# Output of a DFT surrogate for real and hypothetical materials

When C6H8N2S4 in P21/c is calculated with ML-r2SCAN+rVV10, the predicted band gap is 2.77 eV.
When InAlCaO₄ in P2₁, #4 is calculated with ML-r²SCAN, the predicted band gap is 3.37 eV.
We ran ML-r²SCAN on MnAc₂RaSe₅ in I4/mcm, #140 and found that its predicted band gap is 1.72 eV.
When InBa₂Se₄ in P-1, #2 is calculated with ML-r2SCAN+rVV10, the predicted band gap is 1.49 eV.